* PdTe2–α-In2Se3 monolayer (octahedral In down) interface: ML-r²SCAN+rVV10 with HSE06 band edges (remark: this method failed a lab check) φBn -0.30 eV
* VS2–MoSi2N4 monolayer interface: ML-r²SCAN+rVV10 with HSE06 band edges (remark: this method failed a lab check) φBn 1.86 eV
* monolayer SnSe on Rh(111): ML-r²SCAN+rVV10 with HSE06 band edges (remark: this method failed a lab check) φBn 0.58 eV
* Mo(111)–GeS monolayer interface: ML-r²SCAN+rVV10 with HSE06 band edges (remark: this method failed a lab check) φBn 1.08 eV
* RhTe2–GeS monolayer interface: ML-r²SCAN+rVV10 with HSE06 band edges (remark: this method failed a lab check) φBn 1.71 eV
* TiTe2–ZrS3 monolayer interface: ML-r²SCAN+rVV10 with HSE06 band edges (remark: this method failed a lab check) φBn 0.34 eV
* Mg(0001)–ZrS3 monolayer interface: ML-r²SCAN+rVV10 with HSE06 band edges (remark: this method failed a lab check) φBn 0.01 eV
* PdTe2–MoTe2 monolayer interface: ML-r²SCAN+rVV10 with HSE06 band edges (remark: this method failed a lab check) φBn 0.84 eV
* monolayer phosphorene on RuAl(110): ML-r²SCAN+rVV10 with HSE06 band edges (remark: this method failed a lab check) φBn 0.43 eV
* Cu(110)–ZrS3 monolayer interface: ML-r²SCAN+rVV10 with HSE06 band edges (remark: this method failed a lab check) φBn 0.22 eV
* WSi2(110)–α-In2Se3 monolayer (octahedral In down) interface: ML-r²SCAN+rVV10 with HSE06 band edges (remark: this method failed a lab check) φBn -0.48 eV
* monolayer MoSi2N4 on Bi(01-12): ML-r²SCAN+rVV10 with HSE06 band edges (remark: this method failed a lab check) φBn 0.38 eV
* Bi(01-12)–HfS2 monolayer interface: ML-r²SCAN+rVV10 with HSE06 band edges (remark: this method failed a lab check) φBn 0.26 eV
* monolayer Bi2Te3 on MoSi2(110): ML-r²SCAN+rVV10 with HSE06 band edges (remark: this method failed a lab check) φBn -0.73 eV
* ZrC(100)–GeSe monolayer interface: ML-r²SCAN+rVV10 with HSE06 band edges (remark: this method failed a lab check) φBn 1.08 eV
* Mo(111)–α-In2Se3 monolayer (tetrahedral In down) interface: ML-r²SCAN+rVV10 with HSE06 band edges (remark: this method failed a lab check) φBn 0.39 eV
* Fe(110)–ZrNCl monolayer interface: ML-r²SCAN+rVV10 with HSE06 band edges (remark: this method failed a lab check) φBn 0.07 eV
* In(101)–SnS monolayer interface: ML-r²SCAN+rVV10 with HSE06 band edges (remark: this method failed a lab check) φBn 0.76 eV
* monolayer PdSe2 on PtTe: ML-r²SCAN+rVV10 with HSE06 band edges (remark: this method failed a lab check) φBn 1.10 eV
* Rh(110)–MoSi2N4 monolayer interface: ML-r²SCAN+rVV10 with HSE06 band edges (remark: this method failed a lab check) φBn 0.21 eV
* Cr(110)–TiS3 monolayer interface: ML-r²SCAN+rVV10 with HSE06 band edges (remark: this method failed a lab check) φBn -0.05 eV
* Pd(111)–MoSe2 monolayer interface: ML-r²SCAN+rVV10 with HSE06 band edges (remark: this method failed a lab check) φBn 1.01 eV
* Cu3Au(111)–BiOBr monolayer interface: ML-r²SCAN+rVV10 with HSE06 band edges (remark: this method failed a lab check) φBn -0.33 eV
* WSi2(110)–MoS2 monolayer interface: ML-r²SCAN+rVV10 with HSE06 band edges (remark: this method failed a lab check) φBn 0.50 eV